Machine-learning estimates, not calculations

- ferroelectric orthorhombic hafnium oxide, nearest-neighbor Cu_i–H_i pair: ML-estimated hybrid DFT (HSE06) (remark: shallow levels aren't counted) (0/2-) CTL below the CBM 1.01 eV
- CuAu-I ordered GaInAs2 (space group P-4m2, No. 115), nearest-neighbor Mg_In–Mg_In pair, alloy with ordered site occupancy: ML-predicted hybrid DFT (HSE06) (remark: shallow levels aren't counted) (1-/2-) CTL below the CBM 0.49 eV
- HfZrO4 (space group Pc), C on O's site next to interstitial N, an ordered alloy: ML-hybrid DFT (HSE06) (remark: shallow levels aren't counted) (3+/1+) CTL below the CBM 2.53 eV
- gallium nitride, nearest-neighbor Co_i–N_i pair: estimated hybrid DFT (HSE06) (remark: shallow levels aren't counted) (3+/2+) CTL below the CBM 2.6 eV